| Compound | Space group | Theory | Result |
|---|---|---|---|
| CuAlP2S6 | R3 | ML-r2SCAN+rVV10 and r2SCAN | maximum e31,f of a clamped film 0.187 C m⁻² |
| Cr3Ga11 | Immm | ML-r2SCAN | ε2^inter(5 eV) 10.6 |
| MgAl2Si28 | P1 | ML-r2SCAN | C11 159 GPa |
| K2Na3Br5 | C2/m | ML-r2SCAN+rVV10 shifted to the HSE06 gap | Abbe number 37.3 |